Learned estimates of DFT results for real and hypothetical materials.

SrTeF5 (space group C2/c, #15) by ML-r²SCAN+U => estimated band gap Eg 1.65 eV
PuAg6Br9Cl3 (space group I4, #79) by ML-r²SCAN+rVV10 => ΔEf -0.79 eV/atom
SrCa3Ta4O14 (space group R3), (11-23) surface by ML-r2SCAN => ionization potential (IP) 6.13 eV
Ru2WO6 (space group P2/c, #13) by ML-r2SCAN => bulk modulus K 254 GPa
SnSbSe4 (space group P2/m, #10), (22-1) slab by ML-r²SCAN+rVV10 => surface energy per unit area 0.27 J/m²
Fm-3m HfC(100) on Fm-3m CaS(100) by ML-r²SCAN+rVV10 with HSE06 band edges (remark: this method failed a lab check) => n-type Schottky barrier height 1.54 eV
nickel containing dissolved magnesium at 550 kelvin by ML-r2SCAN => ΔG_seg at grain boundaries -0.58 eV
HfIn3Fe2Bi6P2 (space group P-3m1), (02-21) surface by ML-RPBE => energy of oxygen adsorption with the revised Perdew–Burke–Ernzerhof (RPBE) functional -0.32 eV
Ga2TiO2 (space group Pmma), (011) surface by ML-r2SCAN => vacuum work function 4.17 eV
Ra2Ge3O8 (space group P4332, #212), paired Ge-on-Ra and Ra-on-Ge antisites, charge: 0 by ML-r2SCAN => formation energy of a close antisite pair 5.22 eV
SrCoO2 (space group P-1, #2) by ML-HSE06 => estimated band gap Eg 3.12 eV
Ac2Mg2Ag5Au2 (space group P-6m2) by ML-r2SCAN => estimated band gap Eg 0.00 eV
W3ReTl8 (space group Cmmm, #65), (021) slab by ML-r2SCAN => energy of oxygen adsorption with the regularized-restored SCAN (r²SCAN) functional 0.19 eV
Sn4As3/GaAs(110) Schottky contact by ML-r²SCAN with HSE06 band edges (remark: this method failed a lab check) => n-type Schottky barrier height 0.72 eV
a-B75Si21H4 (2.212 g/cc) by ML-r²SCAN+rVV10 (remark: a learned potential made the glass) => per-atom formation energy 0.25 eV/atom
CsNa2Sb (space group Pmmn, #59), substitutional oxygen on the antimony site, in the growth that favours it most by ML-r²SCAN+rVV10 with HSE06 band edges (remark: further charges may be stable) => formation energy (EF = Eg/2) 1.54 eV
amorphous Ge17Ga83 alloy by an ML model of a learned potential => density 4.76 g/cc
Tl12Cd3Sb2Te9Se2 (space group Fddd, #70) by ML-HSE06 => estimated band gap Eg 0.51 eV
a-Pd25In18Se44S13 by ML-r2SCAN (remark: a learned potential made the glass) => static dielectric constant ε0 18.3
(V,U)Ox-inserted amorphous SiO2/HfO2 (inserted cations: 75% V, 25% U) by ML-r2SCAN (remark: a learned potential made the glass; this method failed a lab check; the HfO2 is largely crystalline) => ΔVT -0.241 V
BaSrB2O5 (space group P21/c, #14) by ML-r2SCAN => bulk modulus K 67 GPa
NaPbMoF6 (space group P-31c, #163) by ML-r²SCAN, quasi-harmonic to first order => r2SCAN-calculated average linear thermal expansivity at room temperature 17.2 ppm/K
KTa3S6 (space group P63/mcm, #193), (0001) slab by ML-r2SCAN => vacuum work function 1.92 eV
La0.5Y0.5InO3/PbSnO3 heterojunction (substrate: KNbO3(001)) by an ML model of a dielectric-dependent hybrid+SOC (remark: this method failed a lab check) => conduction band offset ΔEc (positive if lower in La0.5Y0.5InO3) -1.34 eV